compound & functional & remark & Schottky barrier height for electrons [eV] \\
\hline
LaPd5/β-Ga2O3 (001) contact & ML-r²SCAN with HSE06 band edges & this method failed a lab check & 0.42 \\
Fe3Si/3C-SiC (001) contact & ML-r²SCAN with HSE06 band edges & this method failed a lab check & 0.39 \\
FeAl/BeTe (001) contact & ML-r²SCAN with HSE06 band edges & this method failed a lab check & 1.71 \\
Mg2Er/GaSb (001) contact & ML-r²SCAN with HSE06 band edges & this method failed a lab check; 4f levels left out & 0.13 \\
CoSi/AlN (10-10) contact & ML-r²SCAN with HSE06 band edges & this method failed a lab check & 2.52 \\
V3Si on 6H-SiC(000-1) & ML-r²SCAN with HSE06 band edges & this method failed a lab check & 1.05 \\
ReSi/β-Ga2O3 (100) contact & ML-r²SCAN with HSE06 band edges & this method failed a lab check & 0.31 \\
VNi2/diamond (001) contact & ML-r²SCAN with HSE06 band edges & this method failed a lab check & 4.07 \\
ScGa2/GaN (10-10) contact & ML-r²SCAN with HSE06 band edges & this method failed a lab check & 0.76 \\
Ta2Si/CdSe (000-1) contact & ML-r²SCAN with HSE06 band edges & this method failed a lab check & 0.10 \\
YB2/GaN (10-10) contact & ML-r²SCAN with HSE06 band edges & this method failed a lab check & 0.85 \\
Zr2Rh/Si (001) contact, with interfacial Al & ML-r²SCAN with HSE06 band edges & this method failed a lab check & 0.36 \\
ZrOs2/InAs (001) contact & ML-r²SCAN with HSE06 band edges & this method failed a lab check & -0.41 \\
Er5Ga3/β-Ga2O3 (100) contact & ML-r²SCAN with HSE06 band edges & this method failed a lab check; 4f levels left out & -0.03 \\
LaCu2/InGaAs2 (001) contact & ML-r²SCAN with HSE06 band edges & this method failed a lab check & -0.40 \\
LaPt5 on diamond(111) & ML-r²SCAN with HSE06 band edges & this method failed a lab check & 4.15 \\
NbSn2/O-terminated diamond (111) contact & ML-r²SCAN with HSE06 band edges & this method failed a lab check & 3.96 \\
Ta2B on Ga2AsSb(001) & ML-r²SCAN with HSE06 band edges & this method failed a lab check & 0.12 \\
ZrOs2/GaN (0001) contact & ML-r²SCAN with HSE06 band edges & this method failed a lab check & 0.54 \\
LaSe/AlGaSb2 (001) contact & ML-r²SCAN with HSE06 band edges & this method failed a lab check & 0.61 \\
YPt2 on GaAs(001) & ML-r²SCAN with HSE06 band edges & this method failed a lab check & 0.38 \\
WRh3/GaN (0001) contact & ML-r²SCAN with HSE06 band edges & this method failed a lab check & 1.64 \\
Ru/4H-SiC (0001) contact & ML-r²SCAN with HSE06 band edges & this method failed a lab check & 1.93 \\
TaPd3/Si (001) contact & ML-r²SCAN with HSE06 band edges & this method failed a lab check & 0.57 \\
LaRh3 on AlN(0001) & ML-r²SCAN with HSE06 band edges & this method failed a lab check & 2.85 \\
YPd3/InAs (001) contact & ML-r²SCAN with HSE06 band edges & this method failed a lab check & -0.45 \\
MgLa on ZnO(000-1) & ML-r²SCAN with HSE06 band edges & this method failed a lab check & -0.16 \\
AuAl2/β-Ga2O3 (010) contact & ML-r²SCAN with HSE06 band edges & this method failed a lab check & 0.15 \\
ZrCr2/Si (001) contact & ML-r²SCAN with HSE06 band edges & this method failed a lab check & 0.37 \\
MoIr/GaN (0001) contact & ML-r²SCAN with HSE06 band edges & this method failed a lab check & 1.56 \\
Ca2In on AlGaAs2(001) & ML-r²SCAN with HSE06 band edges & this method failed a lab check & 0.54 \\
Gd5Si3/Ge (111) contact & ML-r²SCAN with HSE06 band edges & this method failed a lab check; 4f levels left out & 0.41 \\